A fitted model's guesses for real and hypothetical materials:

ML-GGA-PBEsol gives Ti4ZnIn3 [P4/mmm] an E_f of -0.23 eV per atom.

ML-r²SCAN with HSE06's shift predicts that amorphous Ni67B15Ti15Si3 oxide (remark: a learned potential made the glass; this method failed a lab check) has an estimated band gap energy by the Tauc method of 4.10 eV.

ML-r²SCAN predicts that the a-SiO2/a-HfO2 interface with Sn–Rb oxide interlayer (cation ratio 75:25) (remark: a learned potential made the glass; this method failed a lab check; the HfO2 is largely crystalline) has a shift in threshold voltage of -0.588 V.

ML-HSE predicts that a (110)-oriented surface of K2HfF6 [Fm-3m] (from the bulk band edges) has an ionisation energy of 10.48 eV.